HfAl2Si12BMo4 in P3m1 by ML-r²SCAN -> volume-specific absorption cross-section σ_abs/V of a small sphere in H₂O (700–1350 nm) 2.7 μm²/μm³